At the ML-r2SCAN+rVV10 level, SnGe$_4$Bi in Immm, no. 71 shows an estimated band gap with spin-orbit coupling of 0.0 eV.
At the ML-GW (G0W0@r2SCAN) level, Ba$_7$Sr$_8$CaGe$_8$S$_{32}$ in Imma, no. 74 shows an estimated band gap with spin-orbit coupling of 3.9 eV.